Surrogate-model predictions

Crystal & Space group & Case & Functional & Result \\
\hline
4H-SiC & - & nearest-neighbour configuration of one Ti atom in place of a host Si atom and C substituting for Si & ML-estimated HSE06 & binding energy (positive if they attract) (C_Si(0) + Ti_Si(0) → C_Si–Ti_Si(0)) 0.07 eV \\
HfZrO4 & Pc & La atom occupying a Zr site next to Ta at a Zr site, an ordered alloy & estimated HSE06 & fixed-charge binding energy for La_Zr(-1) + Ta_Zr(+1) → La_Zr–Ta_Zr(0) 0.26 eV \\
wurtzite AlN & P63mc & C atom at an interstitial site paired with an extra, interstitial Cl atom & ML-HSE06 & binding energy of the +2 complex 0.54 eV \\
corundum (Al2O3) & - & Se occupying one O site immediately neighbouring an extra Fe atom between lattice sites & ML-HSE06 & neutral complex dissociation energy 0.38 eV \\
diamond cubic Si & - & Lu_Si-Ni_i complex & surrogate HSE06 & binding energy (positive if they attract) (between neutral defects) 0.61 eV \\